These calculated values have been blurred a little, so none is exact

Compound, Space group, System, Theory, Remark, Result
low quartz (SiO2), -, F interstitial beside a Zr_Si substitution, approximate HSE06, Zr_Si–F_i can rearrange into a lower defect; F_i can rearrange into a lower defect, binding energy for E_F pinned at mid-gap 0.79 eV
θ-Al2O3, C2/m, vacancy of Al next to a vacancy of O, approximate HSE06, v_Al(-3) may not be converged, pair binding energy (v_Al(-3) + v_O(0) → v_Al–v_O(-3)) 0.52 eV
zinc-blende GaAs, -, complex of N substituting for As and a vacancy on the Ga site, approximate HSE06, v_Ga can rearrange into a lower defect, binding energy (positive if they attract) (between neutral defects) -0.01 eV